Estimates from a network trained on simulations for possibly hypothetical materials (not simulated directly).

When Ca₁₇Ni₉Ag₁₇GeSbPt₉ (R3m, No. 160) is calculated with ML-r²SCAN, the plasma frequency is 2.58 eV.

We ran ML-r2SCANh on K₃AgF₇ (Cm, No. 8) and found that its ΔEf is -2.12 eV/atom.

When ZnBe₂Se₃ (C222₁, No. 20) is calculated with an ML model of an optimally tuned hybrid with spin-orbit coupling, the predicted electronic band gap is 4.14 eV.

When Sr₂HfTe₄(100) surface (Pbam, No. 55) is calculated with ML-r2SCAN+rVV10, the γ_surf is 0.50 J/m².

We ran ML-r²SCAN on La₃ScS₆ (Pnnm, No. 58) (remark: without LO-TO splitting) and found that its highest Γ-point phonon frequency is 368 cm^-1.

When non-crystalline Hf₀.₆₆Nb₀.₃₄Ox is calculated with ML-r²SCAN (remark: a learned potential made the glass), the total dielectric constant (electronic + ionic) is 20.3.

When BAs(110) with a CuAl₂(101) overlayer is calculated with ML-r2SCAN+rVV10 with HSE06 band edges (remark: this method failed a lab check), the electron injection barrier is 1.37 eV.

We ran ML-r2SCAN, quasi-harmonic to first order on Sr₂RhCu (R3m, No. 160) and found that its average linear CTE at 300 K (r2SCAN) is 14.5 ×10⁻⁶ K⁻¹.

When NbIr₃/BeTe(001) is calculated with ML-r2SCAN with HSE06 band edges (remark: this method failed a lab check), the electron injection barrier is 2.16 eV.

We ran ML-r2SCAN+rVV10 with HSE06 band edges on Lu₂O₃(100) with a LaRu₂(100) overlayer (remark: this method failed a lab check) and found that its electron injection barrier is 1.25 eV.

When Rh2Pt9Ag (P4/mmm) is calculated with ML-r²SCAN, the plasma frequency is 5.38 eV.

We ran ML-r2SCAN+U+rVV10 on CuCa₂O₃(001) surface (P2₁/c, No. 14) and found that its IP is 3.88 eV.